Machine-learning estimates, not calculations

formula & system & theory & complex binding energy, Ba_Hf(0) + Na_Hf(-1) → Ba_Hf–Na_Hf(-1) [eV] \\
\hline
monoclinic HfO2 & Na at a Hf site beside substitutional Ba on the Hf sublattice & estimated HSE06 & 1.96 \\